a-Ni–Si–B (62 at.% Ni, 9 at.% Si and 29 at.% B)
functional: ML-DFT-r2SCAN
remark: a learned potential made the glass
density ρ: 7.54 g cm⁻³

ML PtTe2 contacted by PdTe2
functional: ML-r²SCAN+rVV10
rigid work of separation: 0.43 J m-2

titania (space group C2/m), F incorporated on the O sublattice
functional: ML-r²SCAN with HSE06 band edges
remark: further charges may be stable
(+/0) charge transition level above the VBM: 3.86 eV

CsYMgTe4Pb6I10 (space group P-1)
functional: ML-DFT-HSE06
predicted band-gap energy: 2.13 eV

melt-quenched amorphous GeGaZnOx (Ge:Ga:Zn = 56:39:5)
functional: ML-DFT-r2SCAN
remark: a learned potential made the glass
low-frequency dielectric constant: 8.8

Nb2Se on a Si (100) substrate, with segregated Al
functional: ML-r²SCAN with HSE06 band edges
remark: this method failed a lab check
Schottky barrier to the conduction band: 0.48 eV

In2CuAsSe3S2 (space group Pca21)
functional: ML-r²SCAN and r²SCAN+rVV10
static dielectric constant κ: 12.4

lanthanum tantalum ruthenium oxide (La3Ta6Ru2O21) (space group P-6m2)
functional: ML-DFT-r2SCAN
resistivity ρ at 300 K: 134 μΩ cm

CeY3Hf2Zr6P12 (space group P2/m)
functional: ML-DFT-r2SCAN
bulk modulus B: 118 GPa

Be3Zn2P7N15 (space group Imm2)
functional: ML-DFT-r2SCAN
ε_elec from r2SCAN: 4.49

melt-quenched amorphous HfLaSiAlOx (Hf:La:Si:Al = 62:25:10:3)
functional: ML-r²SCAN+rVV10
remark: a learned potential made the glass
density ρ: 7.75 g cm⁻³

LiBa3GaAs2Se2 (space group P21/c), neutral Se vacancy defect, Se-rich
functional: ML-r²SCAN+rVV10
E_form: 4.99 eV

indium aluminum chloride (InAlCl3) (space group R-3), (0001) face
functional: an ML model of the study of adsorption in HSE06+D4 (starting from r²SCAN+rVV10's structures)
adsorption energy E_ads of CO calculated using HSE06 with the D4 dispersion correction: -0.08 eV

Cu3Rh7 intermetallic (space group Im-3m), Rh_Cu–Cu_Rh double antisite, charge: 0
functional: ML-DFT-r2SCAN
E_f (close antisite pair): 0.02 eV

Rh solute in Co at 550 K
functional: ML-DFT-r2SCAN
free energy change per solute atom on segregation from the bulk to grain boundaries: -0.23 eV

Bi16O7S16F (space group Pm)
functional: ML-HSEsol
predicted band-gap energy: 0.17 eV